Machine-learning estimates, not calculations

Crystal & Space group & Case & Functional & Migration barrier [eV] \\
\hline
3C-silicon carbide & F$\bar{4}$3m & indium hopping between interstitial positions, q = +1 & surrogate r2SCAN & 2.31 \\
ZrO2 & P42/nmc & Mo migration by the interstitial mechanism, tetragonal, charge +6 & ML-r2SCAN & 2.66 \\
polar orthorhombic hafnia & Pca2$_{1}$ & arsenic hopping between interstitial positions, q = +1 & ML-predicted HSE06 & 1.35 \\